Note: every value here is a machine-learned estimate of the named method's result; none was calculated or measured. Some random noise has been added.

Result for the Cr(110)/Ta-ended tungsten carbide-type TaN(0001) interface with P at a coverage of 0.17 ML (remark: not checked against measurements), ML-r2SCAN level, interfacial work of separation: about 5.0 J/m².
System: Rh(001) on zircon-type ZrSiO4(101) with a sheet density of 9.3e14 Cl atoms per cm² trapped beneath the film (remark: this method failed a lab check: a work of adhesion's change between two substrates); functional: ML-r2SCAN+rVV10; relaxed separation energy per unit area: about 0.4 J/m².
With the ML-HSE06 functional, the pair binding energy (neutral charge states, negative if unbound) for Ta at an interstitial site as a nearest neighbour of a single Pd interstitial in germanium works out to about 0.8 eV.
Property: binding energy (drop in energy from two distant neutral defects to one neutral pair); system: a complex of a single Cl interstitial and an interstitial F atom at nearest-neighbour separation in TiO2 (I41/amd); ML-HSE06 value: about 0.6 eV.
At the ML-r2SCAN+rVV10 level, the relaxed separation energy per unit area for Sb(0001) deposited over 0.88 ML of H on LaPO4(010) (monazite structure) (remark: this method failed a lab check: a work of adhesion's change between two substrates) is 0.15 J/m2.
The entry for the nearest-neighbour configuration of an extra Ni atom between lattice sites and the Mn_i defect in Ge records the ML-HSE06 binding energy (neutral pair relative to its separate neutral parts, positive if bound) as about 1.5 eV.
Turning to Zn at a site normally held by Si adjacent to the Na interstitial in silicon (remark: all defects neutral), the ML-HSE06 defect-defect binding energy amounts to 1.4 eV.
According to ML-HSE06, the pairwise binding energy for Ge (Fd-3m) with substitutional In sitting right next to one Mn atom in an interstitial position (remark: all defects neutral) equals about 1.32 eV.
For the best-site segregation energy of the N-on-Si substitution at the buried interface of ScRh3 (relaxed from COD 2310176)-covered SiGe(001) (remark: an idealized interface), ML-r2SCAN yields -2.2 eV.
As for an interface between Pt3In and Si(110) containing one B atom in place of a host Si atom (remark: an idealized interface), the segregation energy with ML-r2SCAN comes out at -0.6 eV.
For a vacancy on the O sublattice and Pt substituting for Cu side by side in cuprite Cu2O, the ML-HSE06 pair binding strength (energy by which the neutral pair lies below its separate neutral constituents) is 1.1 eV.
Using ML-r2SCAN+rVV10, we find that the separation energy per unit area (after relaxation, impurity kept on the side that minimizes the energy) for AgMg(110) in contact with GaN(10-10) (wurtzite structure) across an interface containing 8.1 atoms/nm² of S (remark: this method failed its lab check) is 0.7 J/m².
With the ML-HSE06 functional, the complex binding energy (sum of the two neutral formation energies minus that of the neutral pair) for a single Si vacancy and Na on the Si sublattice side by side in Si3N4 (P63/m) works out to about 3.4 eV.
In this work, the total cluster binding energy for the dopant-decorated vacancy MgIn2V in Ge (remark: all defects neutral) at the ML-HSE06 level is about 3.4 eV.
For a system consisting of a complex of a vacancy on the Mg sublattice and the F-on-O substitution at nearest-neighbour separation in rock-salt MgO (remark: all defects neutral), the ML-HSE06 defect-pair binding energy is 5.4 eV.
We report the ML-HSE06 pairing energy (isolated neutral defects minus neutral pair, positive if bound) for the nearest-neighbour pair of an interstitial W atom and an interstitial Zr atom in La2O3 (P-3m1) as 0.67 eV.
Turning to Bi substituting for Zn in the first coordination shell of B at a site normally held by Zn in zinc-blende ZnTe, the ML-HSE06 neutral complex binding energy amounts to 0.87 eV.
Applied to VN(001) (rock salt structure) covered first with F at a coverage of 3/4 ML and then with Ir(111) (remark: not checked against measurements), ML-r2SCAN gives the relaxed work of separation (cost per unit area of detaching the film, with the impurity on the more favourable face) as about 0.44 J/m².
